These calculated values have been blurred a little, so none is exact.

The energy on the substitutional site in the first atomic layer of Si relative to the main interface site that approximate r2SCAN assigns to the Si0.5Ge0.5/Si(001) heterojunction with Mg on an interfacial Ge or Si site (1.69×10¹⁴ cm⁻²) (remark: the alloy is an ordered stand-in) is about 0.23 eV.
In approximate HSE06, the substitutional impurity energy on the arsenic site in the bulk region of Al0.25Ga0.75As, referenced to the principal interface site associated with the Al0.25Ga0.75As/GaAs(001) heterojunction with an interfacial Bi_As defect (1.56×10¹⁴ cm⁻²) is about 0.12 eV.
With the approximate r2SCAN functional, the E_rel (Ga site, In0.5Ga0.5P atomic layer 2, main interface site = 0) for an interfacial Fe impurity occupying the Al, Ga or In site in the In0.5Al0.5P-on-In0.5Ga0.5P(001) heterostructure (1.55×10¹⁴ cm⁻²) works out to -0.01 eV.
[approximate HSE06] The substitutional impurity energy on the indium site in the bulk region of InP, referenced to the principal interface site for B in place of Al or In at the interface of In0.5Al0.5As on InP(001) (1.43×10¹⁴ per cm²) is 0.09 eV.
For the Si0.75Ge0.25/Si(001) heterojunction with Mg on an interfacial Ge or Si site (1.69×10¹⁴ cm⁻²) (remark: the alloy is an ordered stand-in), we find the approximate r2SCAN energy on the substitutional site in the first atomic layer of Si relative to the main interface site to be 0.2 eV.
The energy difference ΔE for Ge-site substitution in bulk-like Ge, measured from the main interface site obtained with approximate HSE06 for Sb in place of Ge at the interface of GaAs on Ge(110) (1.46×10¹⁴ per cm²) is about -0.01 eV.
With the approximate HSE06 functional, the E_rel (As site, GaAs atomic layer 2, main interface site = 0) for S in place of As at the interface of Al0.25Ga0.75As on GaAs(001) (1.56×10¹⁴ per cm²) works out to about 0.1 eV.
Q: What is the approximate r2SCAN substitutional impurity energy on the gallium site in the bulk region of GaAs, referenced to the principal interface site for Fe in place of Ga or In at the interface of In0.25Ga0.75As on GaAs(001) (1.56×10¹⁴ per cm²)? A: about 0.14 eV.
In this work, the E(Ge site, 2nd atomic layer of Ge) − E(main interface site) for an interfacial In_Ge or In_Si defect in the Ge/Si(001) heterostructure (1.69×10¹⁴ cm⁻²) at the approximate HSE06 level is -0.01 eV.
